These calculated values have been blurred a little, so none is exact

## wurtzite zinc monoxide, diffusion of interstitial Sn, q = +4
approximate r2SCAN meta-GGA results
remark: r2SCAN's barrier changed by +0.32 eV from the smaller supercell to the larger, so it may not be converged in the cell's size; In r2SCAN another form that isn't compact lies up to 0.3 eV below the one that the barrier counts from
migration barrier in the (0 0 1) plane: 1.73 eV

## wurtzite aluminium nitride [P6_3mc], substitutional Ti impurity at the Al site paired with a substitutional Hf impurity at the Al site (Ti_{Al}–Hf_{Al})
approximate HSE06 hybrid DFT results
donor level (1+/0) above E_v: 4.01 eV